Machine-learning estimates, not calculations

At the estimated r2SCAN meta-GGA level, the Sr–vacancy pair moving on the Ta sublattice in bcc elemental tantalum shows a migration barrier of 1.25 eV.
According to ML-HSE06 hybrid DFT, Cd_{Si}-Se_{N} in beta-trisilicon tetranitride (remark: shallow levels aren't counted) has a donor level (+/0) above Ev of 0.56 eV.
At the estimated HSE06 hybrid DFT level, Y on Ga's site next to a vacancy of In in InGaZnO4 (P2/m) (an ordered alloy) (remark: shallow levels aren't counted) shows a donor level (+/0) above Ev of 0.76 eV.
According to ML-estimated HSE06 hybrid DFT, Mo_{In}-Na_{i} in c-diindium trioxide has an Eb (neutral pair from neutral constituents, positive = bound) of -0.32 eV.
According to estimated HSE06 hybrid DFT, N_{O}-P_{O} in hexagonal germanium(IV) oxide (remark: shallow levels aren't counted) has a donor level (+/0) above Ev of 2.8 eV.
At the ML-estimated HSE06 hybrid DFT level, Ge_{Si}-Pt_{Si} in elemental silicon (remark: shallow levels aren't counted) shows an acceptor level (0/-) below Ec of 0.21 eV.
At the ML-estimated HSE06 hybrid DFT level, migration of the Re interstitial in wurtzite beryllium monoxide (+1 charge state) shows a migration barrier of 2.18 eV.
According to ML-estimated HSE06 hybrid DFT, Ge_{Zr}-Mg_{Zr} in monoclinic ordered Hf0.5Zr0.5O2 (Pc, No. 7) (an ordered alloy) (remark: shallow levels aren't counted) has a transition level (0/2-) above Ev of 1.4 eV.
According to ML-estimated HSE06 hybrid DFT, Sc_{Ga}-V_{P} in gallium monophosphide has an Eb (neutral pair from neutral constituents, positive = bound) of 0.75 eV.
According to estimated HSE06 hybrid DFT, K_{Zr}-Sn_{Zr} in monoclinic zirconium(IV) oxide has an Eb (K_{Zr}^{+} + Sn_{Zr}^{0} → (K_{Zr}–Sn_{Zr})^{+}, positive = bound) of 0.59 eV.
According to ML-r2SCAN meta-GGA, migration of the As interstitial in garnet Y3Al5O12 (+1 charge state) has a migration barrier of 0.7 eV.
According to ML-estimated HSE06 hybrid DFT, S on N's site next to interstitial Cu in h-BN (P63/mmc) has an Eb (S_{N}^{+} + Cu_{i}^{+} → (S_{N}–Cu_{i})^{2+}, positive = bound) of -1.02 eV.
According to estimated HSE06 hybrid DFT, Na on Hf's site next to Ti on Hf's site in monoclinic HfO2 (P21/c) (remark: shallow levels aren't counted) has a transition level (3-/4-) above Ev of 4.68 eV.
At the estimated HSE06 hybrid DFT level, In_{Cu}-Cr_{i} in cubic red copper oxide (Pn-3m, No. 224) shows an Eb (neutral pair from neutral constituents, positive = bound) of 0.17 eV.
At the surrogate HSE06 hybrid DFT level, Hf_{Ga}-Y_{Ga} in gallium mononitride shows an Eb (EF at the VBM, positive = bound) of 0.07 eV.
According to ML-HSE06 hybrid DFT, As on O's site next to F on O's site in hexagonal La2O3 (P-3m1) has an Eb (As_{O}^{3+} + F_{O}^{+} → (As_{O}–F_{O})^{4+}, positive = bound) of -0.18 eV.
At the estimated HSE06 hybrid DFT level, Fe_{Al}-Hf_{Al} in rhombohedral lanthanum aluminium oxide shows an Eb (Fe_{Al}^{+} + Hf_{Al}^{+} → (Fe_{Al}–Hf_{Al})^{2+}, positive = bound) of 0.06 eV.
According to surrogate HSE06 hybrid DFT, Au_{Ge}-F_{i} in germanium has an Eb (Au_{Ge}^{-} + F_{i}^{+} → (Au_{Ge}–F_{i})^{0}, positive = bound) of 0.68 eV.
According to ML-predicted HSE06 hybrid DFT, Mg on Si's site next to interstitial Cl in Si2N2O (Cmc21) (remark: shallow levels aren't counted) has an acceptor level (0/-) above Ev of 1.31 eV.
According to surrogate HSE06 hybrid DFT, La_{Al}-Zn_{Al} in aluminium nitride (remark: shallow levels aren't counted) has a donor level (+/0) below Ec of 5.11 eV.
According to surrogate HSE06 hybrid DFT, Ga_{Ti}-Na_{Sr} in antiferrodistortive strontium titanium trioxide has an Eb (neutral pair from neutral constituents, positive = bound) of 0.21 eV.
According to ML-estimated HSE06 hybrid DFT, Ca_{Sc}-F_{O} in C-type scandium sesquioxide has an Eb (Ca_{Sc}^{-} + F_{O}^{-} → (Ca_{Sc}–F_{O})^{2-}, positive = bound) of -0.03 eV.
At the surrogate HSE06 hybrid DFT level, C_{As}-Mn_{i} in gallium monoarsenide (remark: shallow levels aren't counted) shows an acceptor level (0/-) above Ev of 1.25 eV.
At the surrogate r2SCAN meta-GGA level, migration of the Ga interstitial in zinc monoxide (+1 charge state) shows a migration barrier of 0.71 eV.